| Formula | Method | Remark | Density ρ [g/cm³] |
|---|---|---|---|
| HfO2-Y2O3-SrO glass (23.6 mol% SrO and 12.4 mol% Y2O3, balance HfO2) | ML-r2SCAN+rVV10 | a learned potential made the glass | 7.38 |
| amorphous Sb9Ta84Se7 | ML-r2SCAN+rVV10 | a learned potential made the glass | 14.69 |
| HfO2-SiO2-MgO-Al2O3 glass (26.8 mol% SiO2, 12.4 mol% MgO and 3.1 mol% Al2O3, balance HfO2) | ML-r2SCAN+rVV10 | a learned potential made the glass | 6.69 |
| amorphous Sb25Zr7Se52Te16 | ML-r2SCAN+rVV10 | a learned potential made the glass | 5.25 |
| ZnO-SiO2-Ga2O3 glass (44.6 mol% SiO2 and 8.7 mol% Ga2O3, balance ZnO) | ML-r2SCAN+rVV10 | a learned potential made the glass | 3.87 |
| amorphous Zr49Al28Zn15Cu8 oxide | ML-r2SCAN+rVV10 | a learned potential made the glass | 4.95 |
| Ta43Si32N20Ca5 glass | ML-DFT (r2SCAN) | a learned potential made the glass | 10.06 |
| glassy W65Hf35 | ML-r2SCAN+rVV10 | a learned potential made the glass | 15.83 |
| amorphous Nb95Hf5 oxide | ML-r2SCAN+rVV10 | a learned potential made the glass | 4.31 |
| Si0.72Zr0.11P0.1Ca0.07OxNy glass (N/(N+O) = 0.28) | ML-r2SCAN+rVV10 | a learned potential made the glass | 2.90 |
| Al0.96Sc0.04O1.5 glass | ML-r2SCAN+rVV10 | a learned potential made the glass | 3.19 |
| amorphous Li95B5 oxide | ML-r2SCAN+rVV10 | a learned potential made the glass | 2.32 |
| Ta2O5-TiO2 glass (41.3 mol% TiO2, balance Ta2O5) | ML-r2SCAN+rVV10 | a learned potential made the glass | 6.80 |
| Te69Si21Ag10 glass | ML-r2SCAN+rVV10 | a learned potential made the glass | 5.34 |
| amorphous Hf51W25Sr24 oxide | ML-r2SCAN+rVV10 | a learned potential made the glass | 7.17 |
| In2O3-Ta2O5 glass (40 mol% Ta2O5, balance In2O3) | ML-r2SCAN+rVV10 | a learned potential made the glass | 7.49 |
| amorphous Sb69Co31 oxide | ML-r2SCAN+rVV10 | a learned potential made the glass | 5.72 |
| amorphous Al70Si14Hf9La7 oxynitride with 36% N | ML-r2SCAN+rVV10 | a learned potential made the glass | 4.16 |
| glassy Zr52P22Nb21B5 | ML-DFT (r2SCAN) | a learned potential made the glass | 6.48 |
| glassy Fe54B31Hf15 | ML-DFT (r2SCAN) | a learned potential made the glass | 9.02 |
| GeO2-WO3-Ga2O3-ZnO glass (16.9 mol% WO3, 10.6 mol% ZnO and 5.8 mol% Ga2O3, balance GeO2) | ML-r2SCAN+rVV10 | a learned potential made the glass | 4.41 |
| La0.52Y0.48O1.5 glass | ML-r2SCAN+rVV10 | a learned potential made the glass | 5.68 |
| La2O3-Sc2O3-MgO glass (24.6 mol% MgO and 18.4 mol% Sc2O3, balance La2O3) | ML-r2SCAN+rVV10 | a learned potential made the glass | 5.58 |
| Al0.66Y0.28Ti0.06OxNy glass (N/(N+O) = 0.24) | ML-r2SCAN+rVV10 | a learned potential made the glass | 3.84 |
| amorphous P25Cu47Al22B6 | ML-DFT (r2SCAN) | a learned potential made the glass | 5.16 |
| Mn60B29Si11 glass | ML-DFT (r2SCAN) | a learned potential made the glass | 5.89 |
| In2O3-MgO glass (37.4 mol% MgO, balance In2O3) | ML-r2SCAN+rVV10 | a learned potential made the glass | 6.24 |
| SiO2-Li2O-Al2O3 glass (24 mol% Li2O and 13 mol% Al2O3, balance SiO2) | ML-r2SCAN+rVV10 | a learned potential made the glass | 2.41 |
| La2O3-ZrO2-Ta2O5 glass (40.7 mol% La2O3 and 7.4 mol% Ta2O5, balance ZrO2) | ML-r2SCAN+rVV10 | a learned potential made the glass | 6.23 |
| amorphous N37Al35Co18Ta10 oxynitride with 47% N | ML-r2SCAN+rVV10 | a learned potential made the glass | 4.36 |
| amorphous Ge24Se37S21Te18 | ML-r2SCAN+rVV10 | a learned potential made the glass | 4.07 |
| S87W13 glass | ML-r2SCAN+rVV10 | a learned potential made the glass | 2.97 |